Estimates from a network trained on simulations for possibly hypothetical materials (not simulated directly)

cubic CrCoRuAl (F-43m) by ML-r²SCAN → modulus of elasticity in shear 121 GPa
cubic ordered Al0.75Ga0.25 (Pm-3m) by ML-r²SCAN → modulus of elasticity in shear 22.2 GPa
YMoO3 (P1) by ML-r2SCAN+U → modulus of elasticity in shear 62 GPa
monoclinic Ba2Ga8Ag4GeC4 (P2/c) by ML-r²SCAN → modulus of elasticity in shear 39.6 GPa
tetragonal NiTi2N2 (I4/mmm) by ML-GGA-PBEsol → modulus of elasticity in shear 151 GPa
monoclinic Cs2BTe3Se6 (C2/c) by ML-r2SCAN+rVV10 → modulus of elasticity in shear 6.6 GPa
tetragonal Sr7PbSe8 (P4/mmm) by ML-r2SCAN+rVV10 → modulus of elasticity in shear 30.2 GPa
tetragonal Cu7AlSn8 (P4/nnc) by ML-r2SCAN+rVV10 → modulus of elasticity in shear 28.0 GPa
monoclinic Mg2PaN3 (C2/m) by ML-r²SCAN → modulus of elasticity in shear 73 GPa
rhombohedral Rh2PdGa2 (R3m) by ML-r²SCAN → modulus of elasticity in shear 65 GPa
monoclinic Hf4Sc3Sb5 (Pm) by ML-GGA-PBEsol → modulus of elasticity in shear 48.7 GPa
trigonal Ca3C3Se (P3m1) by ML-r2SCAN+rVV10 → modulus of elasticity in shear 26.4 GPa
tetragonal Fe5Hg8Te2 (P-4m2) by ML-r2SCAN+rVV10 → modulus of elasticity in shear 15.3 GPa
Ir4B (Pmmn) by ML-r²SCAN → modulus of elasticity in shear 105 GPa
monoclinic Cu2MgS3 (Cc) by ML-r²SCAN → modulus of elasticity in shear 17.8 GPa
orthorhombic yttrium tungstate (Pba2) by ML-r2SCAN+rVV10 → modulus of elasticity in shear 26.7 GPa